Predictions of a model fitted to DFT for possibly hypothetical materials (not first-principles results).

ML-r2SCAN+rVV10 with HSE06 band edges predicts that C2/m HgCdO2(100) on Fm-3m GeTe(110) has a valence band lineup (film measured from the substrate) of -2.07 eV.
ML-r2SCAN+rVV10 with HSE06 band edges predicts that Fm-3m LiF(100) on R-3m RbPrSe2(10-14), fit 2 (remark: 4f levels left out) has a valence band lineup (film measured from the substrate) of -5.04 eV.
ML-r2SCAN+rVV10 with HSE06 band edges gives orthorhombic calcium titanate (010) with a tetragonal magnesium fluoride (100) overlayer a valence band lineup (film measured from the substrate) of -2.79 eV.
ML-r2SCAN+rVV10 with HSE06 band edges predicts that I41/amd Mg2NF(001) on R-3m GeSb2Te4(0001) has a valence band lineup (film measured from the substrate) of -0.56 eV.